EuPtSb(110) (Pnma)
functional: ML-r2SCAN
surface formation energy: 0.9 J/m^2

Ca2CuSn2As(11-20) (R3m)
functional: ML-r2SCAN+rVV10
surface formation energy: 0.9 J/m^2

CaBi3 (Pm-3m), (100) surface
functional: ML-PBEsol
surface formation energy: 0.5 J/m^2

Ba4Sr8Te3Se6S3 (Pm), (210) surface
functional: ML-r2SCAN
surface formation energy: 0.4 J/m^2